Estimates from a network trained on simulations (not first-principles results):

formula  symmetry  case  functional  remark  defect formation enthalpy at mid-gap E$_F$ under the growth conditions most favourable to the defect [eV]
Sn$_3$O$_4$F$_4$  P$\bar{4}$m2  H$_\text{i}$  an ML model of the study of a defect (r2SCAN+rVV10, against HSE06's band edges)  further charges may be stable  -0.58